Properties predicted by machine learning for materials that may not exist:

Crystal & Space group & Theory & Energy difference between the first and second conduction bands [eV] \\
\hline
ReTl4Br12Cl2 & C2/m & ML-r²SCAN+rVV10 & 0.3 \\